At the ML-r²SCAN+rVV10 level, AlYCaGeO6 (111) [Ibca] shows an ionization potential of 6.2 eV. According to ML-GGA-PBEsol, Nb2Sr3O8 (0001) [R-3m] has an ionization potential of 4.6 eV. According to ML-r²SCAN, AgAlLi3NaBaS5 (010) [Cc] has an ionization potential of 5.0 eV. At the ML-r²SCAN level, Al2Ba3N4 (010) [Pnna] shows an ionization potential of 1.5 eV. According to ML-r²SCAN, ordered BeTe0.2S0.8 (102) [I-4] has an ionization potential of 6.3 eV. At the ML-r²SCAN level, PtPbO4 (012) [Pca2_1] shows an ionization potential of 6.6 eV. According to ML-r²SCAN+U, UGdBa2O6 (110) [Fm-3m] has an ionization potential of 3.8 eV. At the ML-r²SCAN+rVV10 level, ZnB4As4S (11-1) [C2] shows an ionization potential of 5.3 eV. According to ML-r²SCAN+rVV10, SnNa4Cl6 (130) [Cmcm] has an ionization potential of 5.9 eV. According to ML-r²SCAN, RhBa3LiO6 (10-2) [C2/c] has an ionization potential of 2.7 eV. At the ML-r²SCAN+rVV10 level, AlMg2LiTe4 (101) [I-42m] shows an ionization potential of 5.5 eV. At the ML-r²SCAN+D4 level, P2O5 (100) [Pnma] shows an ionization potential of 9.8 eV. According to ML-r²SCAN, Lu2BaO4 (100) [Pnma] has an ionization potential of 2.8 eV. According to ML-r²SCAN, the (0001) surface of Y2Zr2Ti2SiO13 [R3m] has an ionization potential of 7.2 eV. According to ML-r²SCAN+D4, AlSiS (10-14) [R-3m] has an ionization potential of 5.1 eV. At the ML-r²SCAN+U+rVV10 level, RhMnLiO4 (110) [P4_122] shows an ionization potential of 5.2 eV. At the ML-r²SCAN level, SrSi2-type BaSi2 (210) shows an ionization potential of 3.2 eV. According to ML-r²SCAN, the (201) surface of BeZnGa2As2Te2 [P2221] has an ionization potential of 5.3 eV. At the ML-r²SCAN level, the (10-12) surface of Al2Se3 [P3m1] shows an ionization potential of 6.1 eV. At the ML-r²SCAN level, KGeSb (001) [Pnma] shows an ionization potential of 3.7 eV. At the ML-r²SCAN+rVV10 level, the (001) surface of Ca6H37C14N7O12 [P21/c] shows an ionization potential of 5.5 eV. At the ML-r²SCAN level, C6H4CsNO3 (100) [P2_1/c] shows an ionization potential of 5.2 eV. According to ML-r²SCAN, the (11-24) surface of BaO [P63/mmc] has an ionization potential of 3.0 eV. According to ML-r²SCAN+rVV10, Ga2MgTe4 (001) [P-42m] has an ionization potential of 5.3 eV. At the ML-r²SCAN+rVV10 level, ZrPu2K2Se6 (001) [C2/m] shows an ionization potential of 1.8 eV. According to ML-r²SCAN+rVV10, TaRbSBr4 (001) [C2] has an ionization potential of 6.8 eV. At the ML-r²SCAN+rVV10 level, CeCs2S3 (10-2) [P2_1/m] shows an ionization potential of 3.9 eV. At the ML-r²SCAN level, the (01-12) surface of Sr3SO6 [R-3] shows an ionization potential of 4.1 eV. According to ML-r²SCAN+rVV10, Ta2Pt2K2OSe7 (100) [Pmn2_1] has an ionization potential of 4.5 eV. According to ML-r²SCAN, Y5CsS8 (10-1) [C2/m] has an ionization potential of 5.4 eV. At the ML-r²SCAN level, CaSiO3 (302) [Pnma] shows an ionization potential of 6.5 eV. At the ML-r²SCAN+rVV10 level, Ag6In7Br2Cl17 (112) [Pnna] shows an ionization potential of 6.2 eV.